entry: AgBi(AsSe$_3$)$_2$ | ML-estimated forbidden gap | 0.76 eV
entry: BiCuOS$_{0.1}$Se$_{0.9}$ | ML-estimated forbidden gap | 0.8 eV
entry: KHo$_2$Ag$_3$Te$_5$ | ML-estimated forbidden gap | 0.69 eV
entry: ordered CeZn$_{0.5}$Mg$_{0.5}$O$_3$ | ML-estimated forbidden gap | 3.3 eV